monoclinic Rh8NiCu3CoFe2 (space group Cm, no. 8) by ML-r²SCAN -> density 10.7 g/cm³
trigonal WSnMgO6 (space group P-31c, no. 163) by ML-r²SCAN -> hole mass (in the ab plane) 7.3 m_e